formula, symmetry, method, magnetic moment [μB/atom]
FeVZrYP2, "C2/m, #12", ML-DFT-PBEsol, 0.000
hafnium tritelluride (HfTe3), "P21/m, #11", ML-vdW-DF3-opt2, 0.000
PdAgTi2Y8, "P-1, #2", ML-DFT (r2SCAN), 0.002
wurtz-stannite CdAg2SiS4, -, ML-HSE06+D3, 0.000